Predictions of a model fitted to DFT for known or invented materials:

HfNa2O6Te (space group P3m1) was studied in ML-r²SCAN, where its estimated band gap equals 3.3 eV.

Within ML-r²SCAN, intermetallic Ti24Zn3Ir4Pt (space group P4mm) is found to have an estimated band gap of 0.0 eV.

Within ML-r2SCANh, the magnesium indium aluminum nitride Mg24InAl15N32 (space group P1) is found to have an estimated band gap of 3.9 eV.

Within ML-r²SCAN, the magnesium carbide Mg4C7 (space group P2_1/c) is found to have an estimated band gap of 1.6 eV.